Rough figures, taken from calculations and perturbed at random

HfO2 (space group Pca21), diffusing Ag interstitials with charge +1, polar orthorhombic by approximate r2SCAN => diffusion barrier (along [0 0 1]) 0.48 eV
alpha-quartz SiO2 (space group P3221), As_Si-P_Si pair by approximate HSE06 (remark: the host may rearrange around As_Si–P_Si(0)) => E(+2/0) − E_VBM 3.17 eV
α-Al2O3 (space group R-3c), Cl on O's site next to Cl on O's site by approximate HSE06 (remark: the host may rearrange around Cl_O(-1)) => equilibrium binding energy at the conduction band's bottom 0.94 eV
wurtzite AlN (space group P63mc), B on Al's site next to a vacancy of Al by approximate HSE06 (remark: B_Al–v_Al can rearrange into a lower defect) => (0/-1) level measured from the valence band maximum 1.89 eV
crystalline InGaZnO4, with Ga and Zn ordered in rows, first-neighbour pair formed by a vacant Zn site and a single Zn vacancy by approximate HSE06 (remark: v_Zn–v_Zn can rearrange into a lower defect) => -1/-3 ionization level above the VBM 2.46 eV
monoclinic ZrO2 (space group P21/c), nearest-neighbor pair of Ta replacing a Zr atom and N substituting for O by approximate HSE06 (remark: N_O–Ta_Zr(+8) may not be converged; N_O–Ta_Zr(+6) may not be converged) => transition level above valence band (+8/+6) 0.49 eV
wurtzite GaN, Sc_Ga-Sc_Ga pair by approximate HSE06 => binding energy, neutral complex from neutral partners -0.11 eV
Hf0.5Zr0.5O2 in hafnia's polar orthorhombic form, with Hf and Zr in alternate (001) planes, nearest-neighbour configuration of the La_Zr substitutional defect and a single W atom replacing Hf by approximate HSE06 => association energy for La_Zr(-1) + W_Hf(-2) → La_Zr–W_Hf(-3) 0.54 eV